crystal & symmetry & case & functional & energy required to interchange two atoms on nearby lattice sites [eV] \\
\hline
palladium monogermanide & Pnma, #62 & single Pd ↔ Ge site swap, charge: 0 & ML-r2SCAN & 1.9 \\
Ti3GeC2 & P63/mmc & Ge and Ti on each other's sites, charge: 0 & ML-r2SCAN & 4.9 \\
NdSiC$_{6}$ & P6/mmm, #191 & single C ↔ Nd site swap, charge: 0 & ML-r2SCAN & 8.8 \\
InAl$_{4}$Sb$_{5}$ & Imm2, #44 & single Al ↔ In site swap, charge: 0 & ML-r2SCAN+rVV10 & 0.0 \\